## Te$_{2}$As$_{2}$BrF (space group P3m1, no. 156)
ML-r2SCAN+rVV10 results
E$_{coh}$ per atom: 2.88 eV per atom

## C$_{9}$H$_{14}$Br$_{2}$Zr$_{2}$S (space group P$\bar{1}$, no. 2)
ML-r2SCAN+rVV10 results
E$_{coh}$ per atom: 4.67 eV per atom

## Co$_{2}$Ir (space group Pbam, no. 55)
ML-r2SCAN results
E$_{coh}$ per atom: 5.46 eV per atom

## SrAuSn$_{2}$ (space group Cmcm, no. 63)
ML-r2SCAN results
E$_{coh}$ per atom: 3.54 eV per atom

## MoGe4Al5 (space group P4/mmm)
ML-r2SCAN results
E$_{coh}$ per atom: 3.84 eV per atom

## In3ZrN4 (space group I41/acd)
ML-r2SCAN results
E$_{coh}$ per atom: 4.36 eV per atom

## CsNaTcBr6 (space group P-31c)
ML-r2SCAN+rVV10 results
E$_{coh}$ per atom: 3.10 eV per atom

## Ta3Ni2Zn3 (space group Cmcm)
ML-r2SCAN results
E$_{coh}$ per atom: 4.86 eV per atom

## VNbAs (space group Pnma, no. 62)
ML-r2SCAN results
E$_{coh}$ per atom: 5.25 eV per atom

## C$_{2}$H$_{2}$Cl$_{2}$Br$_{2}$SrS$_{2}$ (space group P2$_{1}$2$_{1}$2$_{1}$, no. 19)
ML-r2SCAN+rVV10 results
E$_{coh}$ per atom: 3.81 eV per atom

## Ba4Al6O13 (space group I-43m)
ML-r2SCAN+rVV10 results
E$_{coh}$ per atom: 6.29 eV per atom

## Zr$_{3}$Ru$_{2}$RhSc$_{3}$ (space group P$\bar{6}$2m, no. 189)
ML-r2SCAN results
E$_{coh}$ per atom: 5.82 eV per atom

## WAl2V (space group Pnma)
ML-r2SCAN results
E$_{coh}$ per atom: 5.06 eV per atom

## Li$_{3}$NbSn$_{6}$Te$_{9}$Se$_{2}$ (space group Immm, no. 71)
ML-r2SCAN+rVV10 results
E$_{coh}$ per atom: 3.37 eV per atom

## Zn2ScBi4 (space group R-3m)
ML-r2SCAN+rVV10 results
E$_{coh}$ per atom: 2.63 eV per atom

## Ti$_{25}$Se$_{16}$ (space group Pm, no. 6)
ML-r2SCAN results
E$_{coh}$ per atom: 4.87 eV per atom

## VMnAs$_{2}$ (space group Pmc2$_{1}$, no. 26)
ML-r2SCAN results
E$_{coh}$ per atom: 3.87 eV per atom

## Ti$_{4}$Ru$_{7}$Ge$_{6}$ (space group Im$\bar{3}$m, no. 229)
ML-r2SCAN results
E$_{coh}$ per atom: 5.57 eV per atom

## Y$_{4}$GaSe$_{2}$ (space group I4/mmm, no. 139)
ML-r2SCAN results
E$_{coh}$ per atom: 4.82 eV per atom

## AgGe$_{2}$Sb$_{3}$ (space group P$\bar{3}$m1, no. 164)
ML-r2SCAN results
E$_{coh}$ per atom: 2.88 eV per atom

## CaPbGa$_{4}$O$_{8}$ (space group P2$_{1}$, no. 4)
ML-r2SCAN results
E$_{coh}$ per atom: 4.90 eV per atom

## La$_{5}$CTe$_{4}$ (space group I4, no. 79)
ML-r2SCAN results
E$_{coh}$ per atom: 5.15 eV per atom

## La7Hf3Si4O3 (space group R3m)
ML-r2SCAN results
E$_{coh}$ per atom: 5.87 eV per atom

## Ba$_{3}$LaFeGeO$_{8}$ (space group P2$_{1}$, no. 4)
ML-r2SCAN results
E$_{coh}$ per atom: 5.72 eV per atom

## HfV$_{4}$Ga$_{3}$ (space group P4/mmm, no. 123)
ML-r2SCAN results
E$_{coh}$ per atom: 4.46 eV per atom

## Y$_{3}$Mg$_{3}$Ir$_{2}$Al (space group P$\bar{6}$2m, no. 189)
ML-r2SCAN results
E$_{coh}$ per atom: 4.47 eV per atom

## Ca$_{3}$AsTe$_{6}$ (space group R$\bar{3}$, no. 148)
ML-r2SCAN results
E$_{coh}$ per atom: 3.23 eV per atom

## MgPo(BO$_{3}$)$_{2}$ (space group R$\bar{3}$, no. 148)
ML-r2SCAN results
E$_{coh}$ per atom: 5.59 eV per atom

## Nb2MoSb (space group P42/mmc)
ML-r2SCAN results
E$_{coh}$ per atom: 5.51 eV per atom

## TiNbFeSiB (space group R-3m)
ML-r2SCAN results
E$_{coh}$ per atom: 5.90 eV per atom

## Nb$_{4}$O$_{5}$ (space group Cmmm, no. 65)
ML-r2SCAN results
E$_{coh}$ per atom: 6.88 eV per atom

## Y$_{3}$CoO (space group Pnma, no. 62)
ML-r2SCAN results
E$_{coh}$ per atom: 5.26 eV per atom